# Approximate values from a learned model (not calculations)

Calculations on Ba2IrSn in R3m, no. 160 with ML-r²SCAN+rVV10 yield a bulk modulus B of 20 GPa.
With ML-r²SCAN, we obtain for Na4OsH6 in R-3c a bulk modulus B of 28 GPa.
Calculations on In4Ga2Hg2Sb4Te3 in Cm, no. 8 with ML-r²SCAN+rVV10 yield a bulk modulus B of 43 GPa.
Calculations on Li3ScInWN5 in Pnma with ML-r²SCAN yield a bulk modulus B of 105 GPa.